Rough figures, taken from calculations and perturbed at random

With approximate HSE06, we obtain for Si replacing a Hf atom in HfSiO4 [I41/amd] a position of the 0/-1 level above the VBM of 5.32 eV.
With approximate HSE06, we obtain for the Be_Ga-Cd_Ga pair in wurtzite GaN a ε(-1/-2) referenced to the valence band edge of 1.44 eV.
Calculations on a nearest-neighbor pair of Ca substituting for Al and C at an Al site in sapphire (Al2O3) with approximate HSE06 (remark: the host may rearrange around C_Al–Ca_Al(+2)) yield a +2/+1 level, VBM-referenced of 0.3 eV.
With approximate HSE06, we obtain for Ti substituting for Hf adjacent to the C_O substitutional defect in ferroelectric orthorhombic HfO2 a +2/-2 ionization level above the VBM of 3.16 eV.
Calculations on a germanium atom occupying a lanthanum site next to zirconium on the lanthanum site in hexagonal La2O3 with approximate HSE06 (remark: Ge_La–Zr_La(0) has rearranged away from the named sites; the host may rearrange around Ge_La–Zr_La(0)) yield a 0/-2 charge-state transition energy above the VBM of 4.3 eV.
With approximate HSE06, we obtain for Ta replacing a Hf atom paired with an extra, interstitial O atom in Hf0.5Zr0.5O2 in hafnia's polar orthorhombic form, with Hf and Zr in alternate (001) planes (remark: the host may rearrange around Ta_Hf–O_i(-4); some electrons of Ta_Hf–O_i(-4) may be the host's own; the host may rearrange around Ta_Hf–O_i(-7); Ta_Hf–O_i(-7) may not be converged; some electrons of Ta_Hf–O_i(-7) may be the host's own) an energy of the -4/-7 transition above the valence band top of 5.4 eV.
With approximate HSE06, we obtain for Ti substituting for Al with substitutional S on the N site as its nearest neighbour in wurtzite AlN a thermodynamic charge transition level (+2/+1) from the valence band of 2.48 eV.
With approximate HSE06, we obtain for a Sb_Ge substitution paired with a missing germanium atom in rutile GeO2 a ε(-2/-3) referenced to the valence band edge of 2.27 eV.
With approximate HSE06, we obtain for a complex of S in place of one O atom and S on the O site in α-quartz SiO2 (remark: at or just beyond a band edge in HSE06) a 0/-1 ionization level above the VBM of 7.3 eV.
Calculations on substitutional In on the Sn site and Zn on the Sn sublattice on neighbouring sites in rutile SnO2 [P42/mnm] with approximate HSE06 (remark: the host may rearrange around In_Sn–Zn_Sn(0); the host may rearrange around In_Sn–Zn_Sn(-1)) yield an energy of the 0/-1 transition above the valence band top of 1.57 eV.
Calculations on a complex of a single Ti vacancy and an interstitial H atom at nearest-neighbour separation in rutile TiO2 with approximate HSE06 (remark: sensitive to the host's soft mode; the host may rearrange around v_Ti–H_i(+1)) yield a +1/-3 ionization level above the VBM of 0.75 eV.
With approximate HSE06, we obtain for P on the Si site paired with P replacing a Si atom in Si-I a transition level above valence band (+1/0) of 0.9 eV.